Estimated by a model fitted to DFT

estimated r²SCAN+rVV10 run on platinum tetrafluoride (100) with a ruthenium (0001) overlayer (remark: this method failed a lab check: work of separation) finished: work per unit area to separate the interface into two free surfaces = 2.1 J m-2
estimated r²SCAN+rVV10 run on sodium antimonide (0001) with an iridium (111) overlayer (remark: this method failed a lab check: work of separation) finished: work per unit area to separate the interface into two free surfaces = 1.5 J m-2
estimated r²SCAN+rVV10 run on Ti6O (10-10) with a Mo3Ga (100) overlayer finished: work per unit area to separate the interface into two free surfaces = 4.9 J m-2
estimated r²SCAN+rVV10 run on Cmcm CrB(010) on P63/mmc Ti3Al(10-10) finished: work per unit area to separate the interface into two free surfaces = 5.4 J m-2
estimated r²SCAN+rVV10 run on molybdenum trioxide (100) with a ThNi2 (10-11) overlayer (remark: this method failed a lab check: work of separation) finished: work per unit area to separate the interface into two free surfaces = 3.5 J m-2
estimated r²SCAN+rVV10 run on calcium magnesium nitride (0001) with a potassium hexachloropalladate(IV) (110) overlayer finished: work per unit area to separate the interface into two free surfaces = 1.2 J m-2
estimated r²SCAN+rVV10 run on Ta4N5 (001) with a molybdenum (100) overlayer finished: work per unit area to separate the interface into two free surfaces = 5.5 J m-2
estimated r²SCAN+rVV10 run on calcium sulfide (100) with a Ba3P2O8 (0001) overlayer finished: work per unit area to separate the interface into two free surfaces = 0.4 J m-2
estimated r²SCAN+rVV10 run on potassium arsenide (10-11) with a tantalum nitride (10-10) (P-6m2) overlayer (remark: this method failed a lab check: work of separation) finished: work per unit area to separate the interface into two free surfaces = 0.8 J m-2
estimated r²SCAN+rVV10 run on sodium chloride (100) with a cadmium telluride (100) overlayer finished: work per unit area to separate the interface into two free surfaces = 0.2 J m-2
estimated r²SCAN+rVV10 run on Zr3GeO8 (001) with a hafnium germanate (001) overlayer finished: work per unit area to separate the interface into two free surfaces = 3.2 J m-2
estimated r²SCAN+rVV10 run on Pnma Ca3SiO(110) on P63mc GaN(0001)A finished: work per unit area to separate the interface into two free surfaces = 2.7 J m-2
estimated r²SCAN+rVV10 run on zinc hexafluorostannate (01-12) with a NbPd3 (101) overlayer (remark: this method failed a lab check: work of separation) finished: work per unit area to separate the interface into two free surfaces = 2.1 J m-2
estimated r²SCAN+rVV10 run on rhombohedral alumina (0001) with a Na2PtO2 (011) overlayer finished: work per unit area to separate the interface into two free surfaces = 1.7 J m-2
estimated r²SCAN+rVV10 run on P42/mnm V8N(100) on Fd-3m Ti2C(100) finished: work per unit area to separate the interface into two free surfaces = 4.4 J m-2
estimated r²SCAN+rVV10 run on zinc oxide (11-20) with a barium peroxide (001) overlayer finished: work per unit area to separate the interface into two free surfaces = 1.4 J m-2
estimated r²SCAN+rVV10 run on lanthanum yttrium oxide (100) with a PdCoO2 (01-12) overlayer (remark: this method failed a lab check: work of separation) finished: work per unit area to separate the interface into two free surfaces = 1.7 J m-2
estimated r²SCAN+rVV10 run on Cmcm BaPd(010) on P4/mmm TiAl(101) finished: work per unit area to separate the interface into two free surfaces = 1.2 J m-2
estimated r²SCAN+rVV10 run on Fe3Al2Si4 (021) with a tungsten disilicide (001) overlayer finished: work per unit area to separate the interface into two free surfaces = 3.3 J m-2
estimated r²SCAN+rVV10 run on P63/mmc Nb2GaC(10-10) on R-3c Ni3C(10-14) finished: work per unit area to separate the interface into two free surfaces = 2.6 J m-2
estimated r²SCAN+rVV10 run on iron diselenide (001) with an iron (110) overlayer (remark: this method failed a lab check: work of separation) finished: work per unit area to separate the interface into two free surfaces = 2.8 J m-2
estimated r²SCAN+rVV10 run on nickel germanide (011) with a rhodium (100) overlayer finished: work per unit area to separate the interface into two free surfaces = 3.7 J m-2
estimated r²SCAN+rVV10 run on nickel oxide (100) with a ThRh3 (100) overlayer (remark: this method failed a lab check: work of separation) finished: work per unit area to separate the interface into two free surfaces = 2.2 J m-2
estimated r²SCAN+rVV10 run on Fd-3m HfW2(111) on R-3m NaRhO2(0001) (remark: this method failed a lab check: work of separation) finished: work per unit area to separate the interface into two free surfaces = 1.8 J m-2